Values estimated by a neural network for possibly hypothetical materials

formula  symmetry  functional  G-modulus [GPa]
MgV12Ga8CuPt  P4/mmm  ML-DFT-r2SCAN  74
K$_{2}$ZnSn$_{2}$As$_{4}$  P$\bar{4}$m2, no. 115  ML-r²SCAN+rVV10  20.7